Values estimated by a neural network (not first-principles results):

Calculations on the Ti<sub>5</sub>Ge<sub>3</sub>–boron phosphide (001) interface with ML-r²SCAN with HSE06 band edges (remark: this method failed a lab check) yield a φ<sub>Bn</sub> of 0.98 eV.

With ML-r²SCAN with HSE06 band edges, we obtain for the V<sub>2</sub>Ga<sub>5</sub>–c-BN(001) interface (remark: this method failed a lab check) a φ<sub>Bn</sub> of 3.06 eV.

With ML-r²SCAN with HSE06 band edges, we obtain for the Er<sub>2</sub>Pt–Ga<sub>2</sub>AsSb(001) interface (remark: this method failed a lab check; 4f levels left out) a φ<sub>Bn</sub> of -0.17 eV.

Calculations on MoNi3 on F-terminated diamond(110) with ML-r²SCAN with HSE06 band edges (remark: this method failed a lab check) yield a φ<sub>Bn</sub> of 0.97 eV.

Calculations on Ca5Ag3 on Si(111), with segregated Ca with ML-r²SCAN with HSE06 band edges (remark: this method failed a lab check) yield a φ<sub>Bn</sub> of 0.47 eV.

Calculations on the VZn<sub>3</sub>–β-Ga<sub>2</sub>O<sub>3</sub>(001) interface with ML-r²SCAN with HSE06 band edges (remark: this method failed a lab check) yield a φ<sub>Bn</sub> of 0.64 eV.

Calculations on the PdSn<sub>4</sub>–4H-SiC(0001) interface with ML-r²SCAN with HSE06 band edges (remark: this method failed a lab check) yield a φ<sub>Bn</sub> of 1.44 eV.

With ML-r²SCAN with HSE06 band edges, we obtain for NiSb on Ga2AsP(110) (remark: this method failed a lab check) a φ<sub>Bn</sub> of 1.14 eV.

Calculations on the yttrium monosilicide–germanium(110) interface with ML-r²SCAN with HSE06 band edges (remark: this method failed a lab check) yield a φ<sub>Bn</sub> of 0.56 eV.

Calculations on Mn5Si3 on Si(110), with segregated W with ML-r²SCAN with HSE06 band edges (remark: this method failed a lab check) yield a φ<sub>Bn</sub> of 0.44 eV.

Calculations on the HfRh<sub>3</sub>–indium arsenide (110) interface with ML-r²SCAN with HSE06 band edges (remark: this method failed a lab check) yield a φ<sub>Bn</sub> of -0.37 eV.

Calculations on the Hf<sub>2</sub>Ga–diamond(111) interface with ML-r²SCAN with HSE06 band edges (remark: this method failed a lab check) yield a φ<sub>Bn</sub> of 4.10 eV.

With ML-r²SCAN with HSE06 band edges, we obtain for the ScAg–Cd<sub>2</sub>SeTe(001) interface (remark: this method failed a lab check) a φ<sub>Bn</sub> of -0.19 eV.

Calculations on the zirconium digermanide–N-terminated diamond(111) interface with ML-r²SCAN with HSE06 band edges (remark: this method failed a lab check) yield a φ<sub>Bn</sub> of 1.14 eV.

Calculations on the AgZn–6H-SiC(000-1) interface with ML-r²SCAN with HSE06 band edges (remark: this method failed a lab check) yield a φ<sub>Bn</sub> of 2.59 eV.

With ML-r²SCAN with HSE06 band edges, we obtain for the Zr<sub>5</sub>Si<sub>3</sub>–c-BN(001) interface (remark: this method failed a lab check) a φ<sub>Bn</sub> of 3.13 eV.